Estimates, from a fitted model

# ML-estimated band gap [electron-volts]; ML-estimated incompressibility [GPa]; ML-estimated formation enthalpy per atom [eV/atom]
Gd2Ga4O9 | 4.82 171 -2.8
Dy3NiGaSe7 (P63) | 1.30 63 -1.5
NaPrSiTe4 | 1.52 23.2 -0.9
Mo0.3W0.7O3 | 2.63 89 -2.1
BaLi2Se4Si (I-42m, no. 121) | 3.23 38.1 -1.4
Ag2CdGeO4 | 1.90 87 -1.1
Rb2ZnBr6 | 2.54 12.2 -1.4
AlNd2O7Ta (Fd-3m, no. 227) | 4.57 177 -3.6
ScInTe3 | 0.72 26.8 -0.9
Cd0.07In0.95Te0.05As0.93 | 0.54 58 -0.27
AlKSe2 | 3.54 21.9 -1.4
Ba3Ga2O9W (P-3m1, no. 164) | 3.46 134 -2.8
InLaO8V2 | 2.94 96 -2.7
Ag2BaSiTe4 | 1.30 32.2 -0.63
Mg0.15Mn0.85GeN2 | 2.78 161 -0.46
In1.14Ag0.86Se2.05 | 1.12 43.9 -0.47
KN0.9Br0.1O3 | 3.95 17.7 -1.0
Na0.2Cs0.8I | 5.64 12.6 -1.7
InO6Tl3 | 2.11 157 -1.1
LiAlS2 | 4.84 50 -1.5
Cd8Te11Zn3 | 1.66 43.2 -0.52
Te6Hg6Se2Ge | 0.40 38.1 -0.17
BrGdH2O5 | 4.95 54 -1.4
Na4Zr3Se12.6O1.4 | 1.77 30.3 -1.2
Ge0.97Pd0.03O2 | 4.13 118 -1.9
Si0.37Sn0.63 | 0.60 60 0.03
Cl3Eu3MoO6 | 2.45 87 -2.9
CsHf0.69W1.31O6 | 3.56 72 -2.7
I5NdO16V | 3.20 37.8 -1.0
B1.8In0.2O3 | 5.05 64 -2.6
AgAs2CdCe | 0.58 64 -0.74
FGd3O10Ti3 | 3.69 190 -3.6